Predictions of a model fitted to DFT for possibly hypothetical materials (not first-principles results):

- (11-20)-oriented Bi4Y3 surface (P6_3/m): ML-RPBE DFT-RPBE adsorption energy E_ads of C 3.23 eV